Surrogate-model predictions

Pd(111) deposited on MoO2(010) (tugarinovite type) / ML-predicted r²SCAN+rVV10 (remark: this method has passed no lab check, and failed one on pairs that react) / reversible work per unit area to separate the interface into two free surfaces: 1.3 J m-2
Fdd2 PdF4(110) on Fm-3m SrCl2(111) / ML-predicted r²SCAN+rVV10 / work per unit area to separate the interface into two free surfaces: 0.7 J m-2
cubic LaPb3(100) on top of tetragonal BaMoO4(001) / ML-predicted r²SCAN+rVV10 (remark: this method failed a lab check: work of separation) / work per unit area to separate the interface into two free surfaces: 0.7 J m-2
cubic YbPd(110) on top of hexagonal SrPd5(0001) / ML-predicted r²SCAN+rVV10 / work per unit area to separate the interface into two free surfaces: 3.4 J m-2
cubic Cr3Si(100) on top of cubic KBr(110) / ML-predicted r²SCAN+rVV10 (remark: this method failed a lab check: work of separation) / work per unit area to separate the interface into two free surfaces: 0.9 J m-2
cubic Fe(111) on top of orthorhombic KAuO2(001) / ML-predicted r²SCAN+rVV10 (remark: this method failed a lab check: work of separation) / work per unit area to separate the interface into two free surfaces: 0.1 J m-2
Pm-3m KMgH3(110) on P63/mmc CuScO2(10-10) / ML-predicted r²SCAN+rVV10 / work per unit area to separate the interface into two free surfaces: 1 J m-2
hexagonal Ho(10-10) on top of cubic K2Pt(111) / ML-predicted r²SCAN+rVV10 (remark: this method failed a lab check: work of separation) / work per unit area to separate the interface into two free surfaces: 1.3 J m-2
P-6m2 ZrTe(10-10) on Fm-3m Pb(100) / ML-predicted r²SCAN+rVV10 / work per unit area to separate the interface into two free surfaces: 0.5 J m-2
cubic TaC(100) on top of monoclinic Ba2Bi2O5(011) / ML-predicted r²SCAN+rVV10 (remark: this method failed a lab check: work of separation) / work per unit area to separate the interface into two free surfaces: 1.2 J m-2
cubic TmTl(110) on top of orthorhombic AlInN2(100) [wurtzite (11-20)] / ML-predicted r²SCAN+rVV10 (remark: this method failed a lab check: work of separation) / work per unit area to separate the interface into two free surfaces: 2.3 J m-2
cubic YPt3(111) on top of cubic TiN(100) / ML-predicted r²SCAN+rVV10 / work per unit area to separate the interface into two free surfaces: 2.2 J m-2
orthorhombic Ni3B(001) on top of tetragonal CoPt(001) / ML-predicted r²SCAN+rVV10 / work per unit area to separate the interface into two free surfaces: 4.7 J m-2
cubic Cs2GeF6(111) on top of hexagonal Ba4Ta2O9(0001) / ML-predicted r²SCAN+rVV10 / work per unit area to separate the interface into two free surfaces: 0.4 J m-2
Pnma YAlO3(100) on F-43m ZnTe(110) / ML-predicted r²SCAN+rVV10 / work per unit area to separate the interface into two free surfaces: 0.5 J m-2
cubic ThRh3(110) on top of rhombohedral BaTiO3(11-20) / ML-predicted r²SCAN+rVV10 (remark: this method failed a lab check: work of separation) / work per unit area to separate the interface into two free surfaces: 2 J m-2
hexagonal Ru7B3(0001) on top of hexagonal ZrTe(10-11) / ML-predicted r²SCAN+rVV10 / work per unit area to separate the interface into two free surfaces: 3.8 J m-2
cubic ScPd3(100) on top of cubic LaS(100) / ML-predicted r²SCAN+rVV10 / work per unit area to separate the interface into two free surfaces: 2.4 J m-2
cubic Pd13Te3(111) on top of rhombohedral MoB2(10-14) / ML-predicted r²SCAN+rVV10 / work per unit area to separate the interface into two free surfaces: 3.1 J m-2
orthorhombic Nb2C(100) on top of cubic HfB12(110) / ML-predicted r²SCAN+rVV10 / work per unit area to separate the interface into two free surfaces: 4.7 J m-2
hexagonal TaB2(0001) on top of hexagonal WC(11-20) / ML-predicted r²SCAN+rVV10 / work per unit area to separate the interface into two free surfaces: 5.2 J m-2
Fddd TiGe2(111) on Fd-3m Ge(100) / ML-predicted r²SCAN+rVV10 (remark: this method failed a lab check: work of separation) / work per unit area to separate the interface into two free surfaces: 1.6 J m-2
tetragonal HfSiS(001) on top of cubic LuPd(100) / ML-predicted r²SCAN+rVV10 / work per unit area to separate the interface into two free surfaces: 2.4 J m-2
cubic ScAl3(111) on top of GaSe(0001) (P-6m2) / ML-predicted r²SCAN+rVV10 (remark: this method failed a lab check: work of separation) / work per unit area to separate the interface into two free surfaces: 0.4 J m-2
tetragonal Ba2ZnN2(001) on top of orthorhombic Ca2Si(100) / ML-predicted r²SCAN+rVV10 / work per unit area to separate the interface into two free surfaces: 1.2 J m-2
I4/mmm TiAl3(001) on I4/mmm HfH2(101) / ML-predicted r²SCAN+rVV10 / work per unit area to separate the interface into two free surfaces: 3 J m-2
tetragonal MoSi2(110) on top of cubic VH2(111) / ML-predicted r²SCAN+rVV10 / work per unit area to separate the interface into two free surfaces: 2.7 J m-2
Ti(0001) deposited on LiYF4(101) (scheelite type) / ML-predicted r²SCAN+rVV10 (remark: this method failed a lab check: a work of adhesion's change between two substrates) / reversible work per unit area to separate the interface into two free surfaces: 1 J m-2
I4/mcm Ta2Ni(211) on P-3m1 HfSe2(0001) / ML-predicted r²SCAN+rVV10 (remark: this method failed a lab check: work of separation) / work per unit area to separate the interface into two free surfaces: 1.4 J m-2
Ni(111) deposited on HfN(110) (rock salt type) / ML-predicted r²SCAN+rVV10 (remark: this method has passed no lab check, and failed one on pairs that react) / reversible work per unit area to separate the interface into two free surfaces: 3.9 J m-2
Pb(001) deposited on RhSi(001) (FeSi type) / ML-predicted r²SCAN+rVV10 (remark: this method has passed no lab check, and failed one on pairs that react) / reversible work per unit area to separate the interface into two free surfaces: 1.4 J m-2
cubic Sc3InN(110) on top of cubic LaPt2(110) / ML-predicted r²SCAN+rVV10 / work per unit area to separate the interface into two free surfaces: 2.9 J m-2